ML estimates for possibly hypothetical materials

At the ML-r2SCAN level, the (110) Mg2Sc4Si5O18 surface in Cccm, #66 shows a directionally averaged tensile surface stress of 1.49 N/m.